Mg2InCuTe4 in P-4m2 was studied in ML-r2SCAN and r2SCAN+rVV10, where its ionic part of the relative permittivity equals 2.2.
Within ML-r2SCAN and PBEsol+U, CoIn2S4 in I-4 is found to have an ionic part of the relative permittivity of 3.2.
BiSiRuO6 in P312 was studied in ML-r2SCAN and HSE06, where its ionic part of the relative permittivity equals 24.
La4O4Te3 in Cm was studied in ML-DFT (r2SCAN), where its ionic part of the relative permittivity equals 18.
Within ML-r2SCAN+U+rVV10 and HSE06, MnFeSe2 in P-4m2 is found to have an ionic part of the relative permittivity of 3.0.
Y4O4Se3 in Amm2 was studied in ML-DFT (r2SCAN), where its ionic part of the relative permittivity equals 15.
Cr4Zr3O12 in P1 was studied in ML-DFT (r2SCAN), where its ionic part of the relative permittivity equals 13.
Within ML-r2SCAN and r2SCAN+rVV10, CrB7Sb16 in P21/c is found to have an ionic part of the relative permittivity of 1.5.
Within ML-r2SCAN+U and HSE06, Sr3LaMnFeO8 in Amm2 is found to have an ionic part of the relative permittivity of 21.
Within ML-DFT (r2SCAN), AcCdPO in P4/nmm is found to have an ionic part of the relative permittivity of 16.
alpha-ZrNBr was studied in ML-r2SCAN and r2SCAN+rVV10, where its ionic part of the relative permittivity equals 11.
BiAuO2 in Cmcm was studied in ML-DFT (r2SCAN), where its ionic part of the relative permittivity equals 22.
Within ML-DFT (r2SCAN), BAlO3 in Pna21 is found to have an ionic part of the relative permittivity of 5.
Within ML-DFT (r2SCAN), MgO2 in I4/mmm is found to have an ionic part of the relative permittivity of 4.3.
Zn3BeO4 in P-43m was studied in ML-r2SCAN+U and HSE06, where its ionic part of the relative permittivity equals 5.
Within ML-DFT (r2SCAN), MnB12C2 in Imma is found to have an ionic part of the relative permittivity of 2.7.